Calculated results with some random noise added

[approximate HSE06] germanium, Bi-on-Ge substitution immediately neighbouring As at a site normally held by Ge: fixed-charge binding energy (q = +2) = -0.25 eV
[approximate HSE06] zinc-blende CdTe, Na atom occupying a Cd site paired with a H interstitial: binding energy evaluated at the valence band's top = 0.48 eV
[approximate HSE06] monoclinic HfO2, N on O's site next to Ti on Hf's site (remark: the host may rearrange around N_O(+3)): binding energy associated with N_O(+3) + Ti_Hf(0) → N_O–Ti_Hf(+3) = 1.35 eV
[approximate HSE06] β-Si3N4, hafnium on the silicon site paired with a vacant nitrogen site: energy released by the reaction Hf_Si(0) + v_N(-1) → Hf_Si–v_N(-1) = 2.75 eV
[approximate HSE06] 4H-SiC, complex of phosphorus substituting for carbon and a scandium atom occupying a silicon site: complex binding energy for total charge +1 = 0.04 eV
[approximate HSE06] β-Ga2O3, complex of S on the O sublattice and substitutional S on the O site at nearest-neighbour separation: energy lowering upon pairing, S_O(0) + S_O(+2) → S_O–S_O(+2) = 0.81 eV
[approximate HSE06] α-quartz SiO2, C_O-F_O complex (remark: C_O–F_O(-1) has rearranged away from the named sites): fixed-charge binding energy (q = -1) = 4.9 eV
[approximate HSE06] wurtzite ZnO [P63mc], sulfur replacing an oxygen atom beside indium on the zinc site: binding energy (positive if they attract) (In_Zn(+1) + S_O(0) → In_Zn–S_O(+1)) = -0.1 eV
[approximate HSE06] zinc-blende SiGe, H interstitial immediately neighbouring a vacant Si site, an ordered alloy: binding energy at E_F = mid-gap = 1.96 eV
[approximate HSE06] α-Al2O3, C atom occupying an Al site next to a Mg atom occupying an Al site: binding energy (positive if they attract) (C_Al(+1) + Mg_Al(-1) → C_Al–Mg_Al(0)) = 0.93 eV
[approximate HSE06] wurtzite GaN, Ca_Ga-In_Ga complex: binding energy of the +1 complex = 0.04 eV
[approximate HSE06] C-type Y2O3, germanium on the yttrium site next to hafnium on the yttrium site (remark: some electrons of Ge_Y(-2) may be the host's own): binding energy of the -2 complex = 1.08 eV
[approximate HSE06] InGaZnO4 [P2/m], Mg on the Zn sublattice directly beside Si on the Ga sublattice, an ordered alloy: binding energy of the neutral pair = -0.02 eV
[approximate HSE06] monoclinic ZrO2, substitutional lanthanum on the zirconium sublattice next to a hydrogen interstitial: binding energy when E_F lies at the conduction band's bottom = -0.59 eV
[approximate HSE06] rutile GeO2, nearest-neighbor pair of gallium substituting for germanium and gallium substituting for germanium: energy lowering upon pairing, Ga_Ge(-1) + Ga_Ge(0) → Ga_Ge–Ga_Ge(-1) = 0.17 eV
[approximate HSE06] diamond cubic Si [Fd-3m], S on Si's site next to interstitial N: binding energy (positive if they attract) (Fermi level at mid-gap) = 1.88 eV
[approximate HSE06] Hf0.5Zr0.5O2 in hafnia's polar orthorhombic form, with Hf and Zr in alternate (001) planes, Al at a Hf site paired with W substituting for Hf (remark: some electrons of Al_Hf–W_Hf(-5) may be the host's own; Al_Hf–W_Hf(-5) may not be converged; some electrons of W_Hf(-4) may be the host's own): binding energy of the complex formed via Al_Hf(-1) + W_Hf(-4) → Al_Hf–W_Hf(-5) = 0.07 eV
[approximate HSE06] zinc-blende GaAs, As_Ga substitutional defect with the B_Ga substitutional defect as its nearest neighbour: binding energy with the Fermi level at the conduction band's bottom = 0.35 eV
[approximate HSE06] bulk 2H-MoS2, nearest-neighbour configuration of P occupying one S site and substitutional Cl on the S site: charge-neutral pair binding energy = 0.94 eV
[approximate HSE06] sphalerite ZnTe, nearest-neighbor pair of nitrogen on the tellurium site and a N_Te substitution: binding energy (positive if they attract) (Fermi level at mid-gap) = -0.77 eV
[approximate HSE06] fluorite CaF2, La on Ca's site next to Na on Ca's site: binding energy of the pair in charge state +1 = 0.26 eV
[approximate HSE06] bixbyite In2O3 [Ia-3], Ga substituting for In directly beside the W-on-In substitution: binding energy (positive if they attract) (between neutral defects) = 0.29 eV
[approximate HSE06] rock-salt MgO, Sc on Mg's site next to a vacancy of O: binding energy associated with Sc_Mg(0) + v_O(0) → Sc_Mg–v_O(0) = 1.06 eV
[approximate HSE06] orthorhombic Si2N2O, vacant Si site adjacent to the F-on-O substitution (remark: the host may rearrange around F_O–v_Si(+1); v_Si can rearrange into a lower defect): pair binding energy at total charge +1 = 3.39 eV
[approximate HSE06] 2H-WS2 [P63/mmc], C on the S site beside C on the S site: pair binding energy (C_S(-1) + C_S(-1) → C_S–C_S(-2)) = 0.59 eV
[approximate HSE06] bixbyite Sc2O3, N on O's site next to a vacancy of O: binding energy (positive if they attract) (N_O(-1) + v_O(0) → N_O–v_O(-1)) = -0.3 eV
[approximate HSE06] cuprite Cu2O, first-neighbour pair formed by a vacant O site and substitutional N on the O site: association energy for N_O(-1) + v_O(0) → N_O–v_O(-1) = -0.1 eV
[approximate HSE06] diamond, B on C's site next to B on C's site: binding energy (positive if they attract) (B_C(-1) + B_C(-1) → B_C–B_C(-2)) = -2.19 eV
[approximate HSE06] wurtzite AlN [P63mc], C_N-Zn_Al pair: complex binding energy, C_N(0) + Zn_Al(0) → C_N–Zn_Al(0) = 0.96 eV
[approximate HSE06] GaSb-I, Si on Sb's site next to Zn on Ga's site: binding energy for E_F pinned at the conduction band's bottom = -0.72 eV
[approximate HSE06] cubic BAs [F-43m], Si in place of one B atom beside an As atom occupying a B site: binding energy of the neutral pair = 0.42 eV
[approximate HSE06] ZB InP, nearest-neighbor pair of Si at an In site and P at an In site: binding energy (positive if they attract) (P_In(+2) + Si_In(+1) → P_In–Si_In(+3)) = -0.86 eV